Ge<sub>2</sub>LaPS<sub>6</sub>Se<sub>2</sub> (P-1, No. 2) by ML-r2SCAN+rVV10 shifted to the HSE06 gap -> refractive index at long wavelengths 2.42
CoF<sub>6</sub>GaNa (P4<sub>2</sub>nm, No. 102) by ML-r2SCAN+U shifted to the HSE06 gap -> refractive index at long wavelengths 1.440
AlCsS<sub>2</sub> (Fd-3m, No. 227) by ML-r2SCAN shifted to the HSE06 gap -> refractive index at long wavelengths 1.93
Nd4Al4SeS3O8 (P21/m) by ML-r2SCAN shifted to the HSE06 gap -> refractive index at long wavelengths 2.15
PaPu<sub>3</sub>S<sub>8</sub>Tl<sub>3</sub> (R-3m, No. 166) by ML-r2SCAN shifted to the HSE06 gap + spin-orbit coupling -> refractive index at long wavelengths 2.64
AgBr<sub>8</sub>Cs<sub>5</sub>I<sub>2</sub>U (P-1, No. 2) by ML-r2SCAN+rVV10 shifted to the HSE06 gap -> refractive index at long wavelengths 1.75
Al<sub>5</sub>La<sub>3</sub>Se<sub>12</sub> (Ia-3d, No. 230) by ML-r2SCAN shifted to the HSE06 gap -> refractive index at long wavelengths 2.55
Cl<sub>6</sub>KSiTl (P-31c, No. 163) by ML-r2SCAN+rVV10 shifted to the HSE06 gap -> refractive index at long wavelengths 1.77
Ba<sub>4</sub>KO<sub>12</sub>P<sub>3</sub> (P-1, No. 2) by ML-r2SCAN+U shifted to the HSE06 gap -> refractive index at long wavelengths 1.68
GeNaO<sub>5</sub>U (C2/c, No. 15) by ML-r2SCAN+U shifted to the HSE06 gap -> refractive index at long wavelengths 1.83
Ba<sub>2</sub>BiCdIO<sub>3</sub>S (P-1, No. 2) by ML-r2SCAN+rVV10 shifted to the HSE06 gap -> refractive index at long wavelengths 2.18
C20H13ClO2S (P-1) by ML-r2SCAN+rVV10 shifted to the HSE06 gap -> refractive index at long wavelengths 1.90